Estimates from a network trained on simulations for materials that may not exist

Calculations on the lithium bismuth selenide Li7BiSe2 (space group No. 12) (T = 300 K) with ML-DFT (r2SCAN) yield a κL (isotopically pure) of 1.73 W m-1 K-1.
Calculations on AsBi2Cu3MnSb2 (space group No. 44) with ML-DFT (r2SCAN) yield an enthalpy of formation of 0.00 eV atom⁻¹.
Calculations on Fm-3m Cu(100) on Pm-3m CsCl(110) with ML-r2SCAN+rVV10 with HSE06 band edges (remark: this method failed a lab check) yield an n-type barrier height of 2.68 eV.
With ML-r2SCAN+rVV10 with HSE06 band edges, we obtain for the MoTe2(0001) [P63/mmc]/NaF(100) [Fm-3m] heterojunction a valence band offset of MoTe2 with respect to NaF of 3.54 eV.
With ML-DFT (r2SCAN), we obtain for a (103) slab of tantalum cadmium nitride Ta3Cd2N (space group No. 71) a WF of 4.20 eV.
Calculations on B4CaGa4N2O (space group No. 156) with ML-DFT (r2SCAN) yield a shear modulus G of 107 GPa.
Calculations on a (110) slab of ZrPd2Au3 intermetallic (space group No. 12) with ML-DFT (r2SCAN) yield a WF of 4.78 eV.
Calculations on Fe4Ag2NiIn intermetallic (space group No. 166) with ML-DFT (r2SCAN) yield a plasma frequency ωp of 5.72 eV.
With an ML model of a dielectric-dependent hybrid + SOC, we obtain for the SrZr0.25Sn0.75O3/LaAl0.5Lu0.5O3 heterojunction on Ba0.5Ca0.5Hf0.75Ge0.25O3(001) (remark: this method failed a lab check) a conduction band offset of LaAl0.5Lu0.5O3 with respect to SrZr0.25Sn0.75O3 of 1.89 eV.
With ML-hybrid DFT (HSE06), we obtain for AsO6RbSe (space group No. 149) a predicted E_gap of 4.83 eV.
With ML-DFT (r2SCAN), we obtain for crystalline Nb3YN4 on amorphous Al2O3 (remark: a learned potential made the glass) an unrelaxed work of separation of 1.56 J/m2.
With ML-r2SCAN+rVV10 with HSE06 band edges, we obtain for monolayer GeS on NiSi2(111) (remark: this method failed a lab check) an n-type barrier height of 1.12 eV.
Calculations on YRhO3 (space group Pnma) with ML-DFT (r2SCAN) yield an average linear thermal expansivity at T = 300 K of 6.7 ×10⁻⁶ K⁻¹.
With ML-DFT (r2SCAN), we obtain for Ge3O9Ra2Sr (space group No. 11) a predicted E_gap of 4.05 eV.
With ML-DFT (r2SCAN), we obtain for a (100) slab of CuGe2Mg (space group No. 11) a WF of 4.10 eV.
Calculations on MgNiPtIn (space group F-43m) with ML-DFT (r2SCAN) yield a predicted E_gap of 0.00 eV.
With ML-r2SCAN+rVV10, we obtain for amorphous Lu57Ta43 oxide (remark: a learned potential made the glass) an energy of formation from the elements of -3.47 eV atom⁻¹.
Calculations on amorphous Te67Ta33 oxide with ML-r2SCAN+rVV10 (remark: a learned potential made the glass) yield a density ρ of 6.20 g/cm3.
Calculations on Sc3TiMnP5 (space group Pm) with ML-r2SCAN+rVV10 yield a predicted E_gap of 0.00 eV.
Calculations on Cu2SnBr6 (space group R-3) with ML-r2SCAN+rVV10 yield a hole effective mass of 3.5 m₀.
With ML-HSE06 + SOC, we obtain for the Al0.9375Ga0.0625As0.75Sb0.25/Al0.625In0.375As0.125Sb0.875 heterojunction on InP(001) (remark: this method failed a lab check) a conduction band offset of Al0.625In0.375As0.125Sb0.875 with respect to Al0.9375Ga0.0625As0.75Sb0.25 of 0.17 eV.
Calculations on non-crystalline SiAlZrOxNy (Si:Al:Zr = 74:20:6, O:N = 57:43) with ML-DFT (r2SCAN) (remark: a learned potential made the glass) yield a static dielectric constant of 7.5.
With ML-DFT (r2SCAN), we obtain for Ti6WCu2 intermetallic (space group No. 189) a plasma frequency ωp of 2.47 eV.
Calculations on Ca2Au7In2 intermetallic (space group No. 11) with ML-DFT (r2SCAN) yield an enthalpy of formation of -0.51 eV atom⁻¹.
Calculations on the niobium magnesium silicide Nb2MgSi3 (space group No. 194) with ML-DFT (r2SCAN) yield a compression modulus of 146 GPa.
With ML-DFT (r2SCAN), we obtain for the calcium titanium oxide Ca3TiO5 (space group No. 2) a shear modulus G of 60 GPa.
With ML-r2SCAN+rVV10 with HSE06 band edges, we obtain for the interface between Pt(001) and fluorite-structured CeO2(111) an n-type barrier height of 0.96 eV.
With ML-r2SCAN with HSE06 band edges, we obtain for interstitial Cu in PtS (space group P42/m) (in the growth that favours it most) (remark: further charges may be stable) a defect formation energy at mid-gap of 1.09 eV.
Calculations on an iridium dopant on a bismuth site in Sr2ZnBi2 intermetallic (space group No. 57) (in the growth limit that most favours this defect) with ML-r2SCAN+rVV10 with HSE06 band edges (remark: further charges may be stable) yield a defect formation energy at mid-gap of 2.16 eV.
With ML-HSE06 + SOC, we obtain for In0.1875Ga0.8125Sb/In0.625Al0.375As on In0.28Al0.72As(001) (remark: this method failed a lab check) a conduction band offset of In0.625Al0.375As with respect to In0.1875Ga0.8125Sb of -0.29 eV.
With ML-DFT (r2SCAN), we obtain for Eu3ScO6 (space group Cmc21) (remark: without LO-TO splitting) a highest optical phonon frequency at Γ of 633 cm^-1.
Calculations on PbZr0.75Ge0.25O3/Ba0.5Sr0.5ZrO3 on Ba0.5Sr0.5ZrO3(001) with an ML model of a dielectric-dependent hybrid + SOC (remark: this method failed a lab check) yield a valence band offset of PbZr0.75Ge0.25O3 with respect to Ba0.5Sr0.5ZrO3 of 1.09 eV.